Formula	Method	Remark	Result
In0.125Al0.75Ga0.125As/Hg0.1875Zn0.6875Mg0.125Se on GaAs(001)	ML-HSE06 + spin-orbit coupling	this method failed a lab check	VBO (In0.125Al0.75Ga0.125As − Hg0.1875Zn0.6875Mg0.125Se) 0.4 eV
Ga0.25In0.75P/GaSb0.25P0.75 heterojunction, pseudomorphic on GaAs(001)	ML-HSE06 + spin-orbit coupling	this method failed a lab check	VBO (In0.75Ga0.25P − GaP0.75Sb0.25) -0.4 eV
Si0.0625Ge0.9375/In0.4375Ga0.5625As0.0625Sb0.9375 on InAs0.6875Sb0.3125(001)	ML-HSE06 + spin-orbit coupling	this method failed a lab check	VBO (Si0.0625Ge0.9375 − In0.4375Ga0.5625As0.0625Sb0.9375) 0.3 eV
In0.25Ga0.75As0.125Sb0.875/GaSb0.75As0.25 heterojunction, pseudomorphic on GaSb(001)	ML-HSE06 + spin-orbit coupling	this method failed a lab check	VBO (In0.25Ga0.75As0.125Sb0.875 − GaAs0.25Sb0.75) 0.0 eV
In0.1875Ga0.8125As0.1875Sb0.8125/CdTe0.25S0.75 heterojunction, pseudomorphic on GaSb(001)	ML-HSE06 + spin-orbit coupling	this method failed a lab check	VBO (In0.1875Ga0.8125As0.1875Sb0.8125 − CdS0.75Te0.25) 1.2 eV
Zn0.9375Mg0.0625Se/Al0.75Ga0.25As0.875P0.125 on InP(001)	ML-HSE06 + spin-orbit coupling	this method failed a lab check	VBO (Zn0.9375Mg0.0625Se − Al0.75Ga0.25As0.875P0.125) -0.6 eV
Ge0.96875Si0.03125/Sn0.09375Si0.90625 heterojunction, pseudomorphic on Si(001)	ML-HSE06 + spin-orbit coupling	this method failed a lab check	VBO (Si0.03125Ge0.96875 − Si0.90625Sn0.09375) 0.6 eV
Ga0.25Al0.75As/GaP0.625As0.375 heterojunction, pseudomorphic on GaAs(001)	ML-HSE06 + spin-orbit coupling	this method failed a lab check	VBO (Al0.75Ga0.25As − GaAs0.375P0.625) -0.3 eV
InP0.1875As0.8125/AlP heterojunction, pseudomorphic on InP(001)	ML-HSE06 + spin-orbit coupling	this method failed a lab check	VBO (InAs0.8125P0.1875 − AlP) 0.7 eV
Zn0.1875Cd0.8125Se/In0.875Al0.125As on ZnTe(001)	ML-HSE06 + spin-orbit coupling	this method failed a lab check	VBO (Zn0.1875Cd0.8125Se − In0.875Al0.125As) -0.7 eV
GaSb0.375As0.625/In0.375Al0.625As0.5625Sb0.4375 heterojunction, pseudomorphic on InP(001)	ML-HSE06 + spin-orbit coupling	this method failed a lab check	VBO (GaAs0.625Sb0.375 − In0.375Al0.625As0.5625Sb0.4375) 0.2 eV
AlSb0.9375As0.0625/Hg0.625Cd0.375S0.875Se0.125 heterojunction, pseudomorphic on InAs(110)	ML-HSE06 + spin-orbit coupling	this method failed a lab check	VBO (AlAs0.0625Sb0.9375 − Hg0.625Cd0.375S0.875Se0.125) 0.9 eV
Al0.875Ga0.125P0.8125Sb0.1875/Ga0.375In0.625P heterojunction, pseudomorphic on GaAs(001)	ML-HSE06 + spin-orbit coupling	this method failed a lab check	VBO (Al0.875Ga0.125P0.8125Sb0.1875 − In0.625Ga0.375P) 0.0 eV
AlAs0.1875Sb0.8125/Zn0.0625Mg0.9375S0.75Se0.25 on Zn0.03Cd0.97S(110)	ML-HSE06 + spin-orbit coupling	this method failed a lab check	VBO (AlAs0.1875Sb0.8125 − Zn0.0625Mg0.9375S0.75Se0.25) 2.5 eV
In0.125Al0.5Ga0.375N/In0.125Al0.375Ga0.5N heterojunction, pseudomorphic on GaN(10−10)	ML-HSE06 + spin-orbit coupling	this method failed a lab check	VBO (In0.125Al0.5Ga0.375N − In0.125Al0.375Ga0.5N) -0.1 eV
Zn0.875Mg0.125S/GaAs0.1875P0.8125 on Zn0.5625Mg0.4375S(001)	ML-HSE06 + spin-orbit coupling	this method failed a lab check	VBO (Zn0.875Mg0.125S − GaAs0.1875P0.8125) -1.3 eV